Output of a DFT surrogate for real and hypothetical materials (not first-principles results)

We ran ML-r2SCAN with HSE06 band edges on Si vacancy in Li5Pr4Si4O16F (I-4) (remark: further charges may be stable; 4f levels left out) and found that its transition level above valence band (+1/0) is 2.05 eV. When monoclinic Zn$_3$Cd$_6$Fe$_3$Se$_4$S$_8$ (C2/c) is calculated with ML-r2SCAN and r2SCAN+rVV10, the static permittivity is 10.0. We ran ML-r2SCAN with HSE06 band edges on V vacancy in HfZr3V2N8 (P1) (remark: further charges may be stable) and found that its transition level above valence band (0/-1) is 0.74 eV. We ran ML-r2SCAN+rVV10 on Ru(0001) on KBr(001) (rock salt structure) (remark: this method failed a lab check) and found that its work of separation is 0.51 J/m². We ran ML-r2SCAN on trigonal PmSmF$_6$(10$\bar{1}$2) (P321) (remark: 4f levels left out) and found that its ionization energy is 9.05 eV. When F-doped Cu at 850 K is calculated with ML-r2SCAN, the free energy of segregation to grain boundaries is -0.90 eV. When the neutral Ta vacancy in cubic Lu$_6$Ta$_{18}$Al (Pm$\bar{3}$m) (Ta-rich) is calculated with ML-r2SCAN, the defect formation energy is 1.72 eV. When the Al$_2$O$_3$–MnW interface, with 2 interfacial O atoms per nm² is calculated with ML-r2SCAN (remark: a learned potential made the glass; this method failed a lab check), the effective work function is 4.30 eV.